Surrogate-model predictions

R-3m RbHoS2(0001) on P-3m1 SnSe2(0001) by ML-estimated r2SCAN+rVV10 -> work per unit area to separate the interface into two free surfaces 0.34 J m-2
P63mc ZnO(10-10) on Pca21 HfO2(100) by ML-estimated r2SCAN+rVV10 -> work per unit area to separate the interface into two free surfaces 1.76 J m-2